ReB2 on a Si(001) substrate, with interfacial Au by ML-r2SCAN => interface energy per unit area 2.2 J/m^2
ZrVSi on a GaAs(001) substrate by ML-r2SCAN => interface energy per unit area 0.0 J/m^2
CoGa3 on a ZnO(000-1) substrate by ML-r2SCAN => interface energy per unit area 0.5 J/m^2
NbPt2 on Si(001), with segregated C by ML-r2SCAN => interface energy per unit area 0.4 J/m^2